# Predictions of a model fitted to DFT for possibly hypothetical materials

We ran ML-DFT-PBEsol on Ta19C20 (P4/m) and found that its compression modulus is 337 GPa.